# Neural-network predictions

According to ML-r²SCAN, a dilute Ge solute in Sn in I41/amd has an enthalpy of solution from the pure element of 0.47 eV.